Machine-learning estimates, not calculations

cubic YPd3(100)/cubic GaAs(100) interface
functional: surrogate r2SCAN+rVV10
remark: this method failed a lab check: work of separation
ideal work of separation (W_sep): 2.9 J/m²

tetragonal SrGa4(101)/orthorhombic Y3Ge5(011) interface
functional: surrogate r2SCAN+rVV10
ideal work of separation (W_sep): 1.6 J/m²

cubic TaC(100)/TaN(10-10) (P-6m2) interface
functional: surrogate r2SCAN+rVV10
ideal work of separation (W_sep): 1.5 J/m²

orthorhombic Cr3C2(101)/tetragonal AlGaAs2(100) [zincblende (110)] interface
functional: surrogate r2SCAN+rVV10
remark: this method failed a lab check: work of separation
ideal work of separation (W_sep): 2.5 J/m²

hexagonal TiB2(10-12)/δ-NbN(100) interface
functional: surrogate r2SCAN+rVV10
ideal work of separation (W_sep): 3.9 J/m²

cubic CrN(100)/half-Heusler VFeSb(100) interface
functional: surrogate r2SCAN+rVV10
ideal work of separation (W_sep): 1.9 J/m²

cubic ZnSe(110)/tetragonal Bi2O2Te(103) interface
functional: surrogate r2SCAN+rVV10
ideal work of separation (W_sep): 0.5 J/m²

cubic ZrB12(110)/hexagonal Ti2InN(0001) interface
functional: surrogate r2SCAN+rVV10
ideal work of separation (W_sep): 5.5 J/m²

Ni(111)/Ti-terminated TiB2(0001)
functional: surrogate r2SCAN+rVV10
remark: this method has passed no lab check, and failed one on pairs that react
separation work: 5.6 J/m²

cubic FeNi3(100)/cubic ThN(100) interface
functional: surrogate r2SCAN+rVV10
ideal work of separation (W_sep): 3 J/m²

D03 Fe3Si(100)/C15 ZrW2(100) interface
functional: surrogate r2SCAN+rVV10
ideal work of separation (W_sep): 5.4 J/m²

tetragonal VNi3(101)/InSe(0001) (P-6m2) interface
functional: surrogate r2SCAN+rVV10
remark: this method failed a lab check: work of separation
ideal work of separation (W_sep): 1.8 J/m²

hexagonal Re(0001)/δ-NbN(100) interface
functional: surrogate r2SCAN+rVV10
ideal work of separation (W_sep): 3.4 J/m²

CaCu5-type ThIr5(0001)/cubic TaIr3(111) interface
functional: surrogate r2SCAN+rVV10
ideal work of separation (W_sep): 5.8 J/m²

fcc Rh(100)/monoclinic Sb2AsS2(20-1) interface
functional: surrogate r2SCAN+rVV10
remark: this method failed a lab check: work of separation
ideal work of separation (W_sep): 2.5 J/m²

tetragonal Nb3Si2(110)/orthorhombic Bi2S3(100) interface
functional: surrogate r2SCAN+rVV10
remark: this method failed a lab check: work of separation
ideal work of separation (W_sep): 2.4 J/m²